Approximate values: calculated results with some random noise added.

We consider Pt3Sn(111) on ZrO2(101) (tetragonal zirconia structure), for which the approximate r2SCAN+rVV10 with HSE06 band edges n-type SBH is 2.4 eV.
With the approximate r2SCAN+rVV10 with HSE06 band edges functional, the n-type SBH for 1L MoS2 contacted by W (100) (remark: the sheet didn't stay whole; this method failed a lab check: a barrier's change between two contacts, against spectra) works out to 0.9 eV.
Method: approximate r2SCAN+rVV10 with HSE06 band edges; property: n-type SBH; structure: 1L MoTe2 contacted by Y (0001) (remark: this method failed a lab check: a barrier's change between two contacts, against spectra); value: about 0.59 eV.
When the ErZn12/ZnO (10-10) metal-semiconductor junction (remark: this method failed its lab check; 4f levels left out) is treated with approximate r2SCAN with HSE06 band edges, the n-type SBH is 0.14 eV.
For the Zr5Si3/Si (110) metal-semiconductor junction, with segregated As (remark: this method failed its lab check), approximate r2SCAN with HSE06 band edges gives the n-type SBH as 0.32 eV.
We consider the Hf/InGaAs2 (110) metal-semiconductor junction (remark: this method failed a lab check: a barrier's change between two contacts on one III–V crystal; this method failed a lab check: a barrier's change between two nitrides or other such compounds on Si or Ge), for which the approximate r2SCAN with HSE06 band edges n-type SBH is 0.29 eV.
Method: approximate r2SCAN+rVV10 with HSE06 band edges; property: n-type SBH; structure: the Fm-3m PaN (111)/P-31m InSiTe3 (0001) interface (remark: this method failed a lab check: a barrier's change between two metals on one substrate); value: 0.5 eV.
Approximate r2SCAN+rVV10 with HSE06 band edges puts the n-type SBH for the Fm-3m ThP (100)/Fd-3m ZnGa2O4 (100) interface (remark: this method failed a lab check: a barrier's change between two metals on one substrate) at 0.50 eV.
With approximate r2SCAN with HSE06 band edges, the n-type SBH for the ScH2/AlN (0001) metal-semiconductor junction (remark: this method failed its lab check) is about 1.00 eV.
The approximate r2SCAN+rVV10 with HSE06 band edges functional places the n-type SBH for a Cu (111) coating on β-NaFeO2-type MgSiN2 (100) at 3.2 eV.
For the n-type SBH of the GdB2/CdTe (110) metal-semiconductor junction (remark: this method failed its lab check; 4f levels left out), approximate r2SCAN with HSE06 band edges yields -0.29 eV.
Density functional theory with approximate r2SCAN+rVV10 with HSE06 band edges puts the n-type SBH for 1L MoSi2N4 contacted by AuIn2 (111) (remark: this method failed a lab check: a barrier's change between two contacts, against spectra) at about 0.5 eV.
The n-type SBH that approximate r2SCAN with HSE06 band edges assigns to the Sc3In/6H-SiC (0001) metal-semiconductor junction (remark: this method failed its lab check) is 0.9 eV.
With the approximate r2SCAN+rVV10 with HSE06 band edges functional, the n-type SBH for a Re (0001) coating on Hf-terminated orthorhombic perovskite-type SrHfO3 (010) works out to about 2.15 eV.
